Predictions of a model fitted to DFT for possibly hypothetical materials (not first-principles results).

Compound & Symmetry & Method & ΔHf [eV atom⁻¹] \\
\hline
LiLa3CuGe2Pd & #160 & ML-DFT (r2SCAN) & -0.76 \\